Machine-learning estimates.

formula	symmetry	functional	bulk modulus K [GPa]
Fr2 K1 O36 P9 Zn12	#12	ML-r²SCAN+D4	54
La1 Mn1 Pd1 Si2	#119	ML-r²SCAN	110
Nb12 P3 S10 Te5	#139	ML-GGA-PBEsol	53
Al2 Cu3 Sc1	#164	ML-r²SCAN	116